# Properties predicted by machine learning (not simulated directly)

Sb(0001)/LiF(001) interface by ML-r2SCAN+rVV10 with HSE06 band edges → n-SBH 6.32 eV
Al(111)/tetragonal zirconia-type ZrO2(101) interface by ML-r2SCAN+rVV10 with HSE06 band edges → n-SBH 1.24 eV
Pd(111) on BaO-ended BaZrO3(001) (cubic perovskite structure) by ML-r2SCAN+rVV10 with HSE06 band edges → n-SBH 2.49 eV
Pt(001)/TiO2-terminated BaTiO3(001) interface by ML-r2SCAN+rVV10 with HSE06 band edges → n-SBH 0.52 eV